Estimates, from a fitted model

# ML-estimated total thermal conductivity [W/(m K)]; ML-estimated shear modulus [GPa]
GaBr | 1.2 11
C2/m Ta2NiSe6 | 4.3 22
As0.1P0.9H2N4O3 | 2.0 9
Al2Pt2O7 | 20 120
BaTaF7 | 1.6 23
Cd0.4Ni0.6Te | 9 22
Zr0.96Y0.04O1.926 | 5.1 90
K2SiAs2 | 1.7 10
Ag2SiP0.3As1.7 | 1.1 25
Ba2Ge2Sn | 5.5 20
Ta0.762Fe1.97Mn0.03 | 11 100
HfV2H4O9 | 2.3 25
Ti3Zn3Si2Ag10S18 | 0.39 18
K3MoClO4 | 1.4 12
LiMnP | 7.1 37
KLiZn2O3 | 3.1 39